# ML estimates for materials that may not exist (not first-principles results)

amorphous La44Ti30Al26 oxide / ML-r2SCAN (remark: a learned potential made the glass) / ε(0): 20.1
melt-quenched amorphous P67N33 (at.%, density 2.393 g/cm³) / ML-r²SCAN+rVV10 (remark: a learned potential made the glass) / formation energy E_f: -0.24 eV/atom
TiLaAs2 (11-26) surface (R-3m) / ML-r2SCAN / vacuum work function: 3.42 eV
melt-quenched amorphous (HfO2)0.705(Nb2O5)0.136(BaO)0.159 / ML-r²SCAN+rVV10 (remark: a learned potential made the glass) / Young modulus: 104 GPa
aluminum containing dissolved lanthanum at 800 kelvin / ML-r2SCAN / Gibbs free energy of grain boundary segregation: -1.79 eV
melt-quenched amorphous (HfO2)0.596(ZrO2)0.223(La2O3)0.064(MgO)0.117 / ML-r²SCAN with HSE06's shift (remark: a learned potential made the glass; this method failed a lab check) / predicted E_g (Tauc): 5.40 eV
amorphous B30C32Si38 at 2.679 g/cm³ / ML-r2SCAN (remark: a learned potential made the glass) / ε(0): 15.9
melt-quenched amorphous Ni48H52 (at.%, density 1.698 g/cm³) / ML-r²SCAN+rVV10 (remark: a learned potential made the glass) / Young modulus: 83 GPa
Al3La4Si (Pmm2), Si–Al exchange defect, charge: 0 / ML-r2SCAN / ΔE for site exchange of a nearby atom pair: -0.01 eV
amorphous Si71Ba29 oxynitride with 55% N / ML-r²SCAN+rVV10 (remark: a learned potential made the glass) / formation energy E_f: -2.03 eV/atom
Ac2Ba2O5 (Cmce) / ML-HSE06 / predicted energy gap: 4.54 eV
C6H12N2O6As2Mn2 (P21/c), (10-1) surface, from the bulk band edges / ML-HSE06 / ionization potential (IP): 5.79 eV
Sn9InLa2 (I-43d) / ML-PBEsol / intrinsic resistivity at 300 K: 88 μΩ-cm
Co3K2SbAsH2O10 (C2/m) / ML-r²SCAN+U / hole effective mass: 12.1 m₀
AlRuHf (150) surface (Cmcm) / ML-r2SCAN / surface energy: 2.13 J/m²
K2SrTe5 (I4/mcm), (101) surface, from the bulk band edges / ML-r²SCAN+rVV10 / ionization potential (IP): 4.15 eV